These calculated values have been blurred a little, so none is exact

alpha-quartz SiO2 (P3221), C on O's site next to interstitial Cu; approximate HSE06; 0/-1 level relative to the VBM: 5.56 eV
monoclinic HfO2, complex of La at a Hf site and a W_Hf substitution; approximate HSE06; transition level above valence band (+1/0): 2.97 eV
diamond cubic Si (Fd-3m), indium in place of one silicon atom paired with a platinum atom occupying a silicon site; approximate HSE06; transition level above valence band (+1/0): 1.16 eV
wurtzite AlN, nearest-neighbor pair of an Al vacancy and Ge at an Al site; approximate HSE06; location of ε(-1/-2) above the valence band edge: 2.33 eV
corundum (Al2O3), nearest-neighbor pair of an Y_Al substitution and Ga replacing an Al atom; approximate HSE06; location of ε(0/-2) above the valence band edge: 7.27 eV
MgO (Fm-3m), single F atom replacing O immediately neighbouring one N atom in place of a host O atom; approximate HSE06; +1/0 charge-state transition energy above the VBM: 2.23 eV
A-La2O3, single Zr atom replacing La directly beside a single Hf atom replacing La; approximate HSE06 (remark: a level of Hf_La–Zr_La(-1) may be missing); 0/-1 charge-state transition energy above the VBM: 4.67 eV
bixbyite In2O3, nearest-neighbour pair of substitutional F on the O site and N substituting for O; approximate HSE06; +4/+3 level relative to the VBM: 0.79 eV
Hf0.5Zr0.5O2 in hafnia's polar orthorhombic form, with Hf and Zr in alternate (001) planes, La occupying one Zr site and the Ti_Hf substitutional defect side by side; approximate HSE06; transition level for -1/-2 relative to the VBM: 3.69 eV
quartz-type GeO2, Al_Ge-H_i complex; approximate HSE06 (remark: the host may rearrange around Al_Ge–H_i(-2); at or just beyond a band edge in HSE06); ε(0/-2) above the valence band maximum: 5.92 eV
β-Ga2O3, nearest-neighbour configuration of the Ga vacancy and a single Ti atom replacing Ga; approximate HSE06; thermodynamic +1/0 level above the valence band: 0.45 eV
bulk hexagonal BN, B substituting for N; approximate HSE06; 0/-1 thermodynamic level (from VBM): 3.18 eV